Read every value below as a machine-learned estimate of what the stated method would give, not as a calculation or measurement. Some random noise has been added.

The table lists the surrogate r²SCAN dopant segregation energy for an extra zirconium atom between lattice sites at the interface of Si(001) with an overlayer of Re (remark: an idealized interface) as -3.5 eV.
Surrogate r²SCAN | the Mo/Ge(001) interface with gallium occupying one Ge site (remark: an idealized interface) | interfacial dopant segregation energy | -0.7 eV
In the surrogate r²SCAN description of the Lu (hcp)/Si(110) heterointerface hosting the Ge_Si substitutional defect (remark: an idealized interface), the segregation energy is 0.1 eV.
The value we adopt for the surrogate r²SCAN segregation energy (final minus initial energy as the dopant leaves the semiconductor interior for the best interface site) of zinc substituting for Ge located at the Ge(001)/Sb (arsenic type) boundary (remark: an idealized interface) is -1.4 eV.
For the a-SiO$_{1.22}$N$_{0.52}$/Si(001) interface with one zinc atom in place of a host Si atom (remark: an idealized interface; a learned potential made the glass), the dopant segregation energy (best interface site relative to the semiconductor interior, negative if the interface is preferred) at the surrogate r²SCAN level of theory is about -0.3 eV.
Density functional theory with surrogate r²SCAN puts the dopant segregation energy (positive if the dopant prefers the semiconductor interior to every interface site) for a single manganese interstitial at the interface that Ge(001) forms with a-SiO$_2$ (remark: an idealized interface; a learned potential made the glass) at -0.7 eV.
The predicted bulk-to-interface segregation energy for CoSi$_2$ (fluorite type) on Si(110) with scandium at an interstitial site at the interface (remark: an idealized interface), using surrogate r²SCAN, is about -2.4 eV.
In the case of the Nb (bcc)/Si(110) interface with a single tantalum interstitial (remark: an idealized interface), the interface segregation energy (lowest-energy interface site minus semiconductor bulk site) from surrogate r²SCAN is -2.39 eV.
For the interfacial dopant segregation energy for the carbon interstitial where Nb meets Si(110) (remark: an idealized interface), the surrogate r²SCAN value is -1.2 eV.
Surrogate r²SCAN predicts the segregation energy (final minus initial energy as the dopant leaves the semiconductor interior for the best interface site) for an extra carbon atom between lattice sites in the interfacial region of Pd/Si(001) (remark: an idealized interface) to be -2.2 eV.
Result for one arsenic atom in place of a host Si atom located at the Si(001)/AuAl$_2$ boundary (remark: an idealized interface), surrogate r²SCAN level, segregation energy per dopant atom: about -0.9 eV.
Surrogate r²SCAN predicts the best-site segregation energy for the a-Hf$_{0.7}$Al$_{0.3}$O$_{1.59}$N$_{0.18}$/SiGe(001) heterointerface hosting the cobalt interstitial (remark: an idealized interface; a learned potential made the glass) to be -0.1 eV.
Evaluating the interface segregation energy (lowest-energy interface site minus semiconductor bulk site) for boron on a host lattice site in the interfacial region of Cr/Ge(001) (remark: an idealized interface) with surrogate r²SCAN gives -0.9 eV.
Property: segregation energy per dopant atom; system: an interface between VGe$_2$ and Si(001) containing an extra cobalt atom between lattice sites (remark: an idealized interface); surrogate r²SCAN value: about -1.3 eV.
At the surrogate r²SCAN level, the segregation energy (dopant energy at the best interface site minus that inside the semiconductor) for silicon on the Ge sublattice at the Ge(001) face beneath a layer of NiGa (remark: an idealized interface) is about -0.8 eV.
As for cobalt at an interstitial site at the interface of Si(111) with an overlayer of Pt$_2$Si (remark: an idealized interface), the best-site segregation energy (interface minus semiconductor interior) with surrogate r²SCAN comes out at -1.7 eV.
